Machine-learning estimates, not calculations

ferroelectric orthorhombic HfO2, complex formed by Zr replacing Hf and a Fe interstitial by ML-predicted HSE (remark: shallow levels aren't counted) => transition level above valence band (+1/0) 3.6 eV
4H-SiC in P63mc, Se on Si's site next to interstitial N by surrogate HSE (remark: shallow levels aren't counted) => transition level above valence band (+2/+1) 0.43 eV